Estimates for ideal, clean interfaces

Cu3TaTe4(100) on a Ge(110) substrate by surrogate r²SCAN+rVV10 => work of separation 0.81 J m⁻²
Fd-3m LuRh2(111) on Im-3m Mo(110) by surrogate r²SCAN+rVV10 => work of separation 4.98 J m⁻²